Estimates, from a fitted model

Columns: ML-estimated band-gap energy [eV]; ML-estimated static dielectric constant
Rh1.95Cr0.05Se3: 0.48 24.1
P4/mmm Rb2PbBr4: 3.03 14.2
I2₁3 Sc₂(CO₃)₃: 5.74 6.7
MgSe₀.₉₂S₀.₀₈: 4.36 17.4
Cu₁.₀₇₈Ag₀.₀₂₂Pt₀.₈₃Pd₀.₁₄Bi₀.₉₇S₂.₉₆: 0.83 29.2
Ho₂Si₆As₈S₂₇: 2.37 11.1
Cs₃Ga₃Ge₇S₂₀: 3.25 8.7
LiAlGeTe4: 1.03 11.2
H₆N₅S₅I₂: 2.26 5.9
Bi₃C₂Se₃Br₃O₁₁: 3.21 16.6
Cu0.01Sb0.4Bi1.6SeS2: 0.79 98
RbYMo2O6: 0.95 16.0
CsCu₂PS₄: 3.00 7.9
Zn₄Cr₆SnAg₂S₁₆: 1.39 11.5
Cd₀.₂Ba₀.₈O: 3.53 27.3
CaKSb: 1.42 11.3